ML-DFT (r2SCAN) gives CaY2TiO6 (space group Cmcm) an E_form of -3.60 eV atom⁻¹.
ML-DFT (r2SCAN) gives Ba7Ca4O13 (space group P42) an E_form of -2.68 eV atom⁻¹.